Machine-learning estimates, not calculations

We ran ML-estimated r²SCAN+rVV10 on Pd (110) (Fm-3m) on a Cu2ZnGeSe4 (001) (I-42m) substrate (remark: this method failed a lab check: work of separation) and found that its work of separation is 1.72 J/m2. When YSi2 (11-20) (P6/mmm) on a RuSb2 (101) (Pnnm) substrate is calculated with ML-estimated r²SCAN+rVV10 (remark: this method failed a lab check: work of separation), the work of separation is 1.83 J/m2. We ran ML-estimated r²SCAN+rVV10 on RuAl (110) (Pm-3m) on a Cr3C2 (100) (Pnma) substrate and found that its work of separation is 4.59 J/m2. When AgAlSe2 (101) (I-42d) on a CdSnP2 (101) (I-42d) substrate is calculated with ML-estimated r²SCAN+rVV10, the work of separation is 0.84 J/m2. We ran ML-estimated r²SCAN+rVV10 on IrGe4 (0001) (P3_121) on a SiC (111)B (F-43m) substrate (remark: this method failed a lab check: work of separation) and found that its work of separation is 3.11 J/m2. When Pnma NiSi(001) on Pmmn Cu3Sn(100) is calculated with ML-estimated r²SCAN+rVV10, the work of separation is 2.37 J/m2. When Fm-3m BaTe(100) on Cmc21 Rb2Se3(010) is calculated with ML-estimated r²SCAN+rVV10, the work of separation is 0.28 J/m2. When P63/mmc Ti2GaC(0001) on P-3m1 MgBe2N2(0001) is calculated with ML-estimated r²SCAN+rVV10 (remark: this method failed a lab check: work of separation), the work of separation is 3.37 J/m2. When Pt2B (0001) (P6_3/mmc) on a ZnO (10-10) (P6_3mc) substrate is calculated with ML-estimated r²SCAN+rVV10 (remark: this method failed a lab check: work of separation), the work of separation is 1.89 J/m2. When Ir2Si (010) (Pnma) on a ZrSe3 (001) (P2_1/m) substrate is calculated with ML-estimated r²SCAN+rVV10 (remark: this method failed a lab check: work of separation), the work of separation is 1.24 J/m2. When I4/mmm In(110) on P63mc CdS(11-20) is calculated with ML-estimated r²SCAN+rVV10 (remark: this method failed a lab check: work of separation), the work of separation is 0.52 J/m2. When Li3P (0001) (P6_3/mmc) on a NdCuS2 (001) (P2_1/c) substrate is calculated with ML-estimated r²SCAN+rVV10, the work of separation is 0.59 J/m2.